Properties predicted by machine learning for materials that may not exist (not simulated directly):

We ran ML-DFT (r2SCAN) on a (10-1) slab of monoclinic BaV4O11 (space group C2/m, no. 12) and found that its ionization potential is 8.07 eV. When a (0001) slab of hexagonal SrZr3SiO9 (space group P-6c2, no. 188) is calculated with ML-DFT (r2SCAN), the ionization potential is 4.80 eV. When a (011) slab of monoclinic magnesium molybdate (space group P2_1/c, no. 14) is calculated with ML-DFT (r2SCAN), the ionization potential is 8.15 eV. We ran ML-DFT (r2SCAN) on the (111) surface of CsSH (space group P2/m) and found that its ionization potential is 4.37 eV. When a (11-20) slab of rhombohedral Bi3AsTe6 (space group R3m, no. 160) is calculated with ML-DFT (r2SCAN), the ionization potential is 4.92 eV. We ran ML-DFT (r2SCAN) on the (10-1) surface of CsBPHC14 (space group C2) and found that its ionization potential is 3.20 eV. We ran ML-DFT (r2SCAN) on the (0001) surface of NaAsTeO6 (space group P-31c) and found that its ionization potential is 6.66 eV. When a (11-20) slab of hexagonal Cs2I3O8(IO3) (space group P6_3, no. 173) is calculated with ML-DFT (r2SCAN), the ionization potential is 6.77 eV. When a (110) slab of orthorhombic YScS3 (space group Pnma, no. 62) is calculated with ML-r2SCAN+rVV10, the ionization potential is 6.22 eV. We ran ML-r2SCAN+rVV10 on a (11-20) slab of rhombohedral Mg4HgSe5 (space group R3m, no. 160) and found that its ionization potential is 5.94 eV. When a (101) slab of tetragonal strontium bromide (space group P4_2/mnm, no. 136) is calculated with ML-DFT (r2SCAN), the ionization potential is 7.07 eV. When the (211) surface of NdNbO4 (space group I41/amd) is calculated with ML-r2SCAN+rVV10 (remark: 4f levels left out), the ionization potential is 7.14 eV. We ran ML-r2SCAN+rVV10 on a (001) slab of tetragonal Hg3Al2O6 (space group I4/mmm, no. 139) and found that its ionization potential is 5.75 eV. When a (100) slab of monoclinic C16H13BN2 (space group P2_1, no. 4) is calculated with ML-r2SCAN+rVV10, the ionization potential is 4.81 eV. We ran ML-r2SCAN+rVV10 on a (010) slab of monoclinic K2HgTeSe (space group P2_1/m, no. 11) and found that its ionization potential is 4.27 eV. We ran ML-DFT (r2SCAN) on the (110) surface of AgBS2 (space group I-42d) and found that its ionization potential is 5.91 eV. We ran ML-DFT (r2SCAN) on the (010) surface of CsRbMn2H6 (space group Pmna) and found that its ionization potential is 2.86 eV. When the (0001) surface of MgS2O6Cl2 (space group P-3) is calculated with ML-r2SCAN+rVV10, the ionization potential is 8.19 eV. We ran ML-r2SCAN+rVV10 on a (010) slab of monoclinic NiAl2SnN4 (space group Pc, no. 7) and found that its ionization potential is 4.82 eV. When a (101) slab of triclinic NaCsH3 (space group P1, no. 1) is calculated with ML-r2SCAN+rVV10, the ionization potential is 3.90 eV. When a (010) slab of orthorhombic PbTiO4 (space group Cmmm, no. 65) is calculated with ML-r2SCAN+rVV10, the ionization potential is 7.57 eV. We ran ML-r2SCAN+rVV10 on the (102) surface of Ra2SnGe6Te6Se10 (space group P1) and found that its ionization potential is 5.39 eV. We ran ML-DFT (r2SCAN) on the (010) surface of NaAgCd2B2S6 (space group P1) and found that its ionization potential is 5.80 eV. When a (121) slab of orthorhombic magnesium gallate (space group Pnma, no. 62) is calculated with ML-r2SCAN+U, the ionization potential is 6.99 eV. When a (101) slab of monoclinic Cs3InSb2 (space group C2/m, no. 12) is calculated with ML-DFT (r2SCAN), the ionization potential is 2.54 eV. When a (01-12) slab of trigonal SrMn2TeSe2 (space group P-3m1, no. 164) is calculated with ML-r2SCAN+rVV10, the ionization potential is 4.36 eV. When the (100) surface of Ca5Sb2O2 (space group Ima2) is calculated with ML-r2SCAN+rVV10, the ionization potential is 2.52 eV. We ran ML-DFT (r2SCAN) on the (110) surface of LiFeGeO4 (space group Imma) and found that its ionization potential is 5.54 eV. When a (101) slab of orthorhombic Sr3CaS4 (space group Cmmm, no. 65) is calculated with ML-DFT (r2SCAN), the ionization potential is 4.76 eV. When a (010) slab of orthorhombic HgCd3S4 (space group Pmn2_1, no. 31) is calculated with ML-r2SCAN+rVV10, the ionization potential is 6.14 eV. We ran ML-r2SCAN+rVV10 on a (100) slab of orthorhombic AgGa5Se8 (space group Amm2, no. 38) and found that its ionization potential is 5.57 eV. We ran ML-r2SCAN+D4 on a (001) slab of orthorhombic Mo2TeSe3 (space group Cmce, no. 64) and found that its ionization potential is 5.28 eV.